Surrogate-model predictions

crystal & space group & case & method & result \\
\hline
zincblende GaAs & - & C_{i}–Sb_{Ga} center & estimated HSE06 & complex binding energy ((Sb_{Ga}-C_{i})⁰ formed from Sb_{Ga}²⁺ + C_{i}⁻ + e⁻, isolated defects minus complex) 1.18 eV \\
alpha-Al2O3 & R-3c & Sc on Al's site next to a vacancy of Al & estimated HSE06 & complex binding energy (neutral pair from neutral constituents, isolated defects minus complex) 0.57 eV \\